Estimates, from a fitted model

# ML-estimated low-frequency dielectric constant; ML-estimated enthalpy of formation ΔH_f [eV/at.]; ML-estimated Young's modulus [gigapascals]; ML-estimated shear modulus [GPa]
SiBi2S2O11 | 20 -1.73 80 34
Na2 Nb2 O7 Sr1 | 42 -2.86 150 59
La₁.₂Sr₁.₀₈Ba₁.₆₂IrO₇.₃₅ (R3̄m) | 21 -2.66 120 45
Tb2Ga2P2O11 | 11 -3.02 170 65
Hf0.25Ti0.75PbO3 | 170 -2.57 110 44
Cd1 Nd2 Se4 (Fd3̄m) | 14 -1.71 51 19
O5 Pb1 Ta1 V1 | 60 -2.48 140 55
H2 Mo1 O3 | 10 -1.49 110 45